Throughout this document, values are a machine-learned model's estimates of what the named functional would produce, not calculations or measurements. Some random noise has been added.

For substitutional Pt and substitutional Ta on the Si site on neighbouring sites in silicon, we find the ML-HSE06 binding energy (separated minus paired, all defects neutral) to be about 1.8 eV.
Property: work of separation; system: CeO2(111) (fluorite structure) covered first with B at a coverage of 0.83 ML and then with Sn(100) (remark: not checked against measurements); ML-r2SCAN value: 0.7 J/m².
ML-r2SCAN predicts the interface segregation energy (lowest-energy interface site minus semiconductor bulk site) for an interface between amorphous Ta0.8Zr0.2O2.4 and SiGe3(001) containing one Sn atom in place of a host Si atom (remark: an idealized interface; a learned potential made the glass) to be about -0.13 eV.
The ML-HSE06 number for the neutral-pair binding energy (positive when the pair is more stable than its separate neutral parts) of rutile TiO2 with substitutional Bi on the O site sitting right next to the B_Ti substitutional defect is 3.8 eV.
For Ir(111) on ZnTiO3(0001) (ilmenite structure) with O at 0.62 monolayer coverage between them (remark: this method failed a lab check: a work of adhesion's change between two substrates), the interfacial work of separation at the ML-r2SCAN+rVV10 level of theory is 0.66 J/m2.
[ML-r2SCAN] The relaxed interfacial work of separation for Pt(111) bonded to lithium metasilicate-type Li2SiO3(100) with 3.0 atoms/nm² of S in between (remark: not checked against measurements) is 0.27 J/m2.
Our ML-HSE06 estimate of the complex binding energy (sum of the two neutral formation energies minus that of the neutral pair) for an interstitial Cu atom as a nearest neighbour of Fe substituting for Ge in Ge (Fd-3m) is 1.5 eV.
Applied to ZrO2-ended BaZrO3(001) (cubic perovskite structure) covered first with 12.3 atoms of H per square nanometre and then with Cu(111) (remark: this method failed a lab check: a work of adhesion's change between two substrates), ML-r2SCAN+rVV10 gives the relaxed film-substrate work of separation as about 0.7 J/m².
Turning to Al on the Si sublattice at the interface that Si(111) forms with LaNi3 (remark: an idealized interface), the ML-r2SCAN segregation energy per atom (most stable interface position minus a position inside the semiconductor) amounts to -1.2 eV.
Based on ML-r2SCAN, the relaxed work of separation (cost per unit area of detaching the film, with the impurity on the more favourable face) for a film of Sn(100) on LaGaO3(120) (orthorhombic perovskite structure) with an amount of N equivalent to 1.06 ML at the interface (remark: not checked against measurements) is estimated at 0.03 J/m2.
The table lists the ML-r2SCAN bulk-to-interface transfer energy (dopant energy at the best interface site minus that in the semiconductor) for an interface between amorphous Si0.9Ge0.1O2 and Si(001) containing substitutional Al on the Si site (remark: an idealized interface; a learned potential made the glass) as -1.0 eV.
Evaluating the segregation energy for the F interstitial at the buried interface of In-covered Ge(001) (remark: an idealized interface) with ML-r2SCAN gives -1.5 eV.
Applied to the Au(111)/Si-ended La2SiO5(010) (X1 oxyorthosilicate structure) junction incorporating N impurities at 5.7e14 cm⁻² (remark: this method failed a lab check: a work of adhesion's change between two substrates), ML-r2SCAN+rVV10 gives the relaxed adhesion energy (work per area to split the interface, minimized over which surface keeps the impurity) as about 0.48 J/m2.
Evaluating the relaxed work of separation for the Sb(0001)/Zr-ended aluminium diboride-type ZrB2(0001) interface with B at an areal density of 4.8 nm^-2 (remark: not checked against measurements) with ML-r2SCAN gives 1.9 J/m2.
Note on the Y-on-Ge substitution and the Re-on-Ge substitution in adjacent positions in the SiGe, ordered as zinc blende (the real alloy is random) lattice: pair dissociation energy (energy needed to split the neutral pair into isolated neutral defects) with ML-HSE06 is 1.3 eV.
Within ML-r2SCAN, the best-site segregation energy for the N interstitial at the SiGe(110) face beneath a layer of YGe (remark: an idealized interface) comes to -2.7 eV.
